Estimates, from a fitted model

For each compound: ML-estimated energy gap [electron volts]; ML-estimated Debye temperature [K]; ML-estimated average volume per atom [Å³/atom]; ML-estimated heat conductivity [W/(cm K)]
Br2 Pt1 1.9, 120, 27, 0.0378
VBiSe<sub>1.95</sub>S<sub>0.05</sub>O<sub>8</sub> 2.3, 310, 13.8, 0.0130
As<sub>2</sub>Se<sub>0.99</sub>Te<sub>2.01</sub> 0.72, 200, 27, 0.0106
HoRhO3 1.8, 420, 11.3, 0.0455
orthorhombic Ag1 Sb1 Te4 Tl2 (Fddd, orthorhombic) 0.23, 120, 31, 0.00379
RbHo2AsS7 (C2/c) 2.4, 230, 25, 0.0095
zinc beryllium nitride (Zn<sub>0.06</sub>Be<sub>2.94</sub>N<sub>2</sub>) 3.8, 1200, 6.9, 0.227
tetragonal Cu<sub>2</sub>HgIn<sub>0.05</sub>Sn<sub>0.95</sub>Se<sub>4</sub> (I-42m, tetragonal) 0.60, 200, 24, 0.0154
Cl1 Co1 K3 O5 3.2, 260, 17.9, 0.0123
O8 P2 Rb1 Sb1 4.6, 350, 14.6, 0.0346
cubic P<sub>0.81</sub>Pb<sub>0.19</sub> (Fd-3m, cubic) 0.75, 240, 22, 0.0276
GaSb<sub>0.1</sub>As<sub>0.9</sub> 1.1, 330, 23, 0.138
Ga1 Ge1 S1 1.7, 260, 22, 0.110
Ag6 Ce4 Cs2 Se13 Te1 1.1, 180, 27, 0.00500
Rb2Fe2Ge3O10 2.8, 350, 15.6, 0.0292
Na2Hg3(GeO4)2 3.0, 230, 14.5, 0.0177
F1 O11 Sb3 Se2 4.0, 300, 14.2, 0.0292
Ce2 O2 Se1 2.3, 310, 19.8, 0.0355
As2 Ba1 O11 Ta2 3.8, 360, 15.0, 0.0257
Li<sub>1.11</sub>Cu<sub>0.89</sub>ZnSnS<sub>4</sub> 1.9, 320, 21, 0.0278
SrZnGeS4 3.4, 290, 24, 0.0146
CsNa5Te3 2.5, 180, 35, 0.0121
Sn3Ag2PdSe8 0.9, 170, 24, 0.0052
strontium titanium ruthenium sulfide (Sr<sub>2</sub>TiRuS<sub>6</sub>) 0.51, 290, 21, 0.0095